Values estimated by a neural network for known or invented materials (not calculations):

Q: What does ML-r2SCAN meta-GGA give for NiSnO₃ (P4₂2₁2, No. 94)?
A: The shear modulus is 74 GPa.

Q: What does ML-r2SCAN meta-GGA give for Ac₃La₃Lu₇N₃O₁₇ (P2/c, No. 13)?
A: The compression modulus is 141 GPa.

Q: What does ML-r2SCAN+U and HSE06 give for PrCrTeO6 (Cmc21)?
A: The static dielectric constant κ is 12.8.

Task: estimate the ML-r2SCAN meta-GGA result for In₃SbSe₂ (Immm, No. 71).
Answer: estimated E_g 0.00 eV

Task: estimate the ML-HSE06 hybrid DFT result for CsRbCdTe2 (I-4m2).
Answer: estimated E_g 2.00 eV

Q: What does ML-r2SCAN meta-GGA give for the (112) facet of ThCoAl₅ (P4/mmm, No. 123)?
A: The vacuum work function is 4.02 eV.

Task: estimate the ML-HSE06 hybrid DFT result for a chlorine atom occupying an oxygen lattice site in Ga₃AlO₆ (P1̄, No. 2) (remark: further charges may be stable).
Answer: trap level E_t − E_v (+/0) 4.64 eV

Q: What does ML-r2SCAN meta-GGA give for Ag₈Mg₃Sc₄ZrF₂₈ (P1, No. 1)?
A: The formation enthalpy is -3.04 eV atom⁻¹.

Task: estimate the ML-r2SCAN+U result for Ba4SrMgW2O12 (R-3).
Answer: estimated E_g 3.59 eV

Q: What does ML-r2SCAN meta-GGA give for Y₂Ni₃IrSi₄ (P4̄m2, No. 115)?
A: The plasma energy is 4.16 eV.

Task: estimate the ML-r2SCAN+U result for Ga5Gd3O12 (Cm).
Answer: estimated E_g 3.69 eV

Q: What does ML-r2SCAN+rVV10 give for Nb and Ni on each other's sites in Nb₂Ni₃S₈ (Pbam, No. 55) (charge: 0)?
A: The close anti-site pair energy is 2.44 eV.

Task: estimate the ML-r2SCAN+rVV10 result for C₇H₁₇NaO₁₀ (P2₁/c, No. 14).
Answer: shear modulus 9.5 GPa

Task: estimate the ML-r2SCAN meta-GGA result for Sr₄Ta₂Ga₂CuO₁₃ (C2/m, No. 12).
Answer: m_e* 5.4 m0

Task: estimate the ML-r2SCAN meta-GGA result for Ta₅Ga₂Si (I4/mcm, No. 140).
Answer: plasma energy 3.19 eV

Q: What does ML-r2SCAN+rVV10 give for Be(0001)/α-cristobalite-type SiO₂(111) (remark: this method failed a lab check)?
A: The work of separation W_sep is 0.54 J/m².

Q: What does ML-r2SCAN, quasi-harmonic to first order give for Ni₃SbZn₂ (I4̄m2, No. 119)?
A: The r2SCAN-calculated average linear thermal expansivity at room temperature is 16.2 ppm/K.

Task: estimate the ML-r2SCAN+rVV10 with HSE06 band edges result for P-4m2 AlInAs2(001) [zincblende (100)] on I-43m Ca4Al6O13(100).
Answer: valence band lineup (AlInAs₂ measured from Ca₄Al₆O₁₃) 3.08 eV

Task: estimate the ML-r2SCAN meta-GGA result for a crystalline TiZrN₂ electrode on a-HfSiO₄ (remark: a learned potential made the glass; this method failed a lab check).
Answer: effective workfunction Φ_eff 3.78 eV

Task: estimate the ML-r2SCAN+rVV10 result for Ni₂Zr₂₅Br₄₈ (R3m, No. 160).
Answer: m_e* 4.5 m0

Q: What does ML-r2SCAN with hybrid band edges give for 1L-WS₂ covered by a-Hf₀.₆Sc₀.₄O₁.₈ (remark: a learned potential made the glass; this method failed a lab check)?
A: The conduction band offset (Hf₀.₆Sc₀.₄O₁.₈ relative to WS₂) is 2.11 eV.

Task: estimate the ML-r2SCAN meta-GGA result for La₄Mg₇GaNi₄ (Cmcm, No. 63).
Answer: electron-phonon resistivity at 300 K 90 uOhm cm

Q: What does ML-r2SCAN+rVV10 give for K₂NaTaAs₂Pt₂O₁₂ (P1̄, No. 2)?
A: The estimated E_g is 1.73 eV.

Q: What does ML-r2SCAN with HSE06 band edges give for a nitrogen-on-indium antisite in InAl₃N₄ (P4̄3m, No. 215) (remark: further charges may be stable)?
A: The trap level E_t − E_v (+/0) is 2.11 eV.

Task: estimate the ML-r2SCAN meta-GGA result for AgMg₂InS₄ (Cm, No. 8).
Answer: compression modulus 56 GPa

Task: estimate the ML-r2SCAN meta-GGA result for Nd₂Ge₄TePt (P1, No. 1).
Answer: formation enthalpy -0.82 eV atom⁻¹

Task: estimate the ML-r2SCAN+rVV10 result for the 1L-PtSe₂/Co(0001) interface.
Answer: rigid work of separation 1.48 J/m²

Q: What does ML-r2SCAN+rVV10 give for the 1L-InSe/Tl(0001) interface?
A: The rigid work of separation is 0.40 J/m².

Q: What does ML-r2SCAN with HSE06's shift give for glassy Se-Ge-Sb (15 at.% Ge and 7 at.% Sb, balance Se) (remark: a learned potential made the glass; this method failed a lab check)?
A: The estimated band gap energy by the Tauc method is 1.60 eV.

Q: What does ML-r2SCAN meta-GGA give for Sr₃LaIn₄ (P4/mmm, No. 123)?
A: The formation enthalpy is -0.55 eV atom⁻¹.

Task: estimate the ML-r2SCAN meta-GGA result for the (110) facet of GaBSe₃ (Cc, No. 9).
Answer: surface energy γ 0.33 J/m²

Task: estimate the ML-r2SCAN meta-GGA result for Ba₂Ca(BO₃)₂ (C2/m, No. 12) (remark: without LO-TO splitting).
Answer: ω_max(Γ) 1234 cm^-1